Estimated by a model fitted to DFT

At the ML-r2SCAN+rVV10 level, Cmcm HfSi2(001) on P-6m2 ZrTe(10-11) shows an interfacial work of separation of 2.37 J/m².

At the ML-r2SCAN+rVV10 level, YMg(100) [Pm3̄m]/AlGa₃N₄(010) [Cm] [wurtzite (11-20)] (remark: this method failed a lab check: work of separation) shows an interfacial work of separation of 3.41 J/m².

At the ML-r2SCAN+rVV10 level, Ti-terminated Ti₂GaC(0001) with an Ir(111) overlayer (remark: this method has passed no lab check, and failed one on pairs that react) shows an interfacial work of separation of 6.16 J/m².

According to ML-r2SCAN+rVV10, Pm-3m VTc(100) on P63mc InN(11-20) (remark: this method failed a lab check: work of separation) has an interfacial work of separation of 3.65 J/m².

According to ML-r2SCAN+rVV10, Al(111) on Ga2O3(0001) (corundum structure) (remark: this method failed a lab check: a work of adhesion's change between two substrates) has an interfacial work of separation of 1.69 J/m².

According to ML-r2SCAN+rVV10, YRh₂(110) [Fd3̄m]/SrO(100) [Fm3̄m] (remark: this method failed a lab check: work of separation) has an interfacial work of separation of 1.59 J/m².

According to ML-r2SCAN+rVV10, Pnma LaCrO3(100) on Pm-3m SrTiO3(110) has an interfacial work of separation of 3.21 J/m².

According to ML-r2SCAN+rVV10, Co₂B(110) [I4/mcm]/Ir₄Si₅(001) [P2₁/m] has an interfacial work of separation of 5.06 J/m².

According to ML-r2SCAN+rVV10, SnO(001) [P4/nmm]/LiI(100) [Fm3̄m] has an interfacial work of separation of 0.2 J/m².

At the ML-r2SCAN+rVV10 level, ZnAl₂Se₄(100) [I4̄]/NdAlO₃(011̄2) [R3̄c] shows an interfacial work of separation of 0.77 J/m².

According to ML-r2SCAN+rVV10, Pm-3m Sc3InN(100) on Fd-3m MgRh2O4(100) (remark: this method failed a lab check: work of separation) has an interfacial work of separation of 6.14 J/m².

At the ML-r2SCAN+rVV10 level, LaRu₂(111) [Fd3̄m]/ZrB₂(0001) [P6/mmm] shows an interfacial work of separation of 4.76 J/m².

At the ML-r2SCAN+rVV10 level, ZrH₂(112) [I4/mmm]/TiAl(110) [P4/mmm] shows an interfacial work of separation of 2.38 J/m².

At the ML-r2SCAN+rVV10 level, Ni₂B(101) with a Hf(0001) overlayer (remark: this method has passed no lab check, and failed one on pairs that react) shows an interfacial work of separation of 4.9 J/m².

According to ML-r2SCAN+rVV10, Ag(110) [Fm3̄m]/NdCd(100) [Pm3̄m] has an interfacial work of separation of 2.22 J/m².

At the ML-r2SCAN+rVV10 level, R-3m HgIn(11-20) on F-43m CdSe(110) (remark: this method failed a lab check: work of separation) shows an interfacial work of separation of 0.57 J/m².